Compound	Space group	Method	Reflectance at 550 nm [%]
Bi2P2Si3Y5	I4_1/amd	ML-r2SCAN+rVV10	43.1
IrS2Sn	P6_3/mmc	ML-r2SCAN	38.5